Properties predicted by machine learning for materials that may not exist (not simulated directly)

With ML-r²SCAN+rVV10 with HSE06 band edges, we obtain for cubic GaAs (100) with a tetragonal Ti₅Si₄ (001) overlayer (remark: this method failed a lab check) an electron barrier of 0.90 eV. Calculations on P63/mmc RhTe(10-11) on Pna21 BeSiN2(010) with ML-r²SCAN+rVV10 with HSE06 band edges (remark: this method failed a lab check) yield an electron barrier of 3.83 eV. With ML-r²SCAN+rVV10 with HSE06 band edges, we obtain for monoclinic In₂O₃ (100) with a cubic PrH₂ (110) overlayer (remark: this method failed a lab check; 4f levels left out) an electron barrier of -0.68 eV. With ML-r²SCAN+rVV10 with HSE06 band edges, we obtain for cubic MgO (100) with a trigonal ZrTe₂ (0001) overlayer (remark: this method failed a lab check) an electron barrier of 5.11 eV.